Learned estimates of DFT results for known or invented materials:

monoclinic strontium lutetium oxide Sr$_{2}$Lu$_{2}$O$_{5}$ (space group P2/c), (001) surface plane
functional: ML-r2SCAN+U
E$_{vac}$ − E$_{VBM}$: 4.7 eV

CdC5ONH5Cl2 (space group C2/c), (001) surface
functional: ML-r2SCAN+rVV10
E$_{vac}$ − E$_{VBM}$: 6.9 eV